ML-r²SCAN with HSE06 band edges predicts that ScZn12 deposited on GaN(000-1) (remark: this method failed a lab check) has a barrier height Φ_Bn of 1.19 eV.